# Machine-learning estimates for materials that may not exist (not calculations)

Calculations on hexagonal Cs3W2O6F3 (space group P63/mmc) with ML-r2SCAN (remark: without LO-TO splitting) yield a top optical phonon of 968 cm-1.
Calculations on LaPdSb (space group F-43m) with ML-r2SCAN+rVV10 (remark: without LO-TO splitting) yield a top optical phonon of 142 cm-1.
Calculations on orthorhombic H2O (dihydrogen monoxide) (space group Pbcm) with ML-r2SCAN+rVV10 (remark: without LO-TO splitting) yield a top optical phonon of 3500 cm-1.
Calculations on triclinic SbAs3Se6 (space group P-1) with ML-r2SCAN (remark: without LO-TO splitting) yield a top optical phonon of 274 cm-1.
Calculations on orthorhombic Ba2ScInTe5 (space group Cmc21) with ML-r2SCAN+rVV10 (remark: without LO-TO splitting) yield a top optical phonon of 234 cm-1.
With ML-r2SCAN, we obtain for Sr2ZnO3 (space group C2/c) (remark: without LO-TO splitting) a top optical phonon of 648 cm-1.
With ML-r2SCAN+U, we obtain for Sr4CrV3O12 (space group Cmmm) (remark: without LO-TO splitting) a top optical phonon of 800 cm-1.
With ML-r2SCAN, we obtain for orthorhombic Pd2Bi (space group Cmc21) (remark: without LO-TO splitting) a top optical phonon of 175 cm-1.
With ML-r2SCAN, we obtain for K2Ca2(CO3)3 (space group P-1) (remark: without LO-TO splitting) a top optical phonon of 1523 cm-1.
Calculations on orthorhombic Cs2CuNbS4 (space group Fddd) with ML-r2SCAN+rVV10 (remark: without LO-TO splitting) yield a top optical phonon of 444 cm-1.
With ML-r2SCAN, we obtain for cubic Ba2MgNpO6 (space group Fm-3m) (remark: without LO-TO splitting) a top optical phonon of 722 cm-1.
Calculations on BiGaGe7O18 (space group P-1) with ML-r2SCAN (remark: without LO-TO splitting) yield a top optical phonon of 842 cm-1.